Every entry in this file is a machine-learned estimate of what the listed functional would return, not a calculated or measured result. Some random noise has been added.

Within surrogate DFT-r2SCAN, the dopant segregation energy for interstitial W at the interface of Pt2Ge (Fe2P type) on Ge(001) (remark: an idealized interface) comes to about -2.7 eV.
Using surrogate DFT-r2SCAN, we find that the dopant segregation energy (positive if the dopant prefers the semiconductor interior to every interface site) for the Na interstitial at the Ge(111) face beneath a layer of Ni2Si (remark: an idealized interface) is about -1.2 eV.
Our surrogate DFT-r2SCAN estimate of the bulk-to-interface segregation energy for Be occupying one Si site where Cu meets Si(001) (remark: an idealized interface) is about -1.73 eV.
Going by surrogate DFT-r2SCAN, the bulk-to-interface transfer energy (dopant energy at the best interface site minus that in the semiconductor) for a single N interstitial located at the SiGe(001)/Sr boundary (remark: an idealized interface) should be -2.4 eV.
